{"compound": "42.6In2O3-21.3Nb2O5-36.1ZnO glass (mol%)", "method": "ML-r²SCAN+rVV10", "remark": "a learned potential made the glass", "mass density [g/cm3]": 6.10}
{"compound": "Au(111) on SrF2(110) (fluorite structure)", "method": "ML-r²SCAN+rVV10 with HSE06 band edges", "n-type Schottky barrier height [eV]": 5.23}